{"formula": "AlP/ZnxMg1−xSe (x = 0.0625) heterojunction, (110) orientation, at the in-plane lattice constant of ZnSe0.3125Te0.6875", "xc": "ML-HSE06+SOC", "remark": "this method failed a lab check", "valence band lineup (first layer measured from the second layer) [eV]": 1.3}
{"formula": "AlSb/InxAl1−xSb (x = 0.125) heterojunction, (001) orientation, at the in-plane lattice constant of In0.25Al0.75Sb", "xc": "ML-HSE06+SOC", "remark": "this method failed a lab check", "conduction band lineup (second layer measured from the first layer) [eV]": 0.1}
{"formula": "Ca3Zn4Sn4Sb6N3", "sg": "R-3m", "xc": "ML-hybrid DFT (HSE06)", "predicted VBM–CBM gap [eV]": 0.0}
{"formula": "C6LaTa5", "sg": "C2/m", "xc": "ML-DFT (r2SCAN)", "plasma energy [eV]": 5.0}
{"formula": "F8FeMg2Na", "sg": "Cmmm", "xc": "ML-hybrid DFT (HSE06)", "predicted VBM–CBM gap [eV]": 5.0}
{"formula": "BaHf7HgO16(11-23) slab", "sg": "R3", "case": "from the bulk band edges", "xc": "ML-DFT (r2SCAN)", "ionisation energy [eV]": 6.4}
{"formula": "Al2SiTe", "sg": "C2/m", "xc": "ML-DFT (r2SCAN)", "me* [mₑ]": 0.4}
{"formula": "amorphous ITO (In:Sn = 67:33)", "xc": "ML-DFT (r2SCAN)", "remark": "a learned potential made the glass", "static dielectric constant ε0": 16}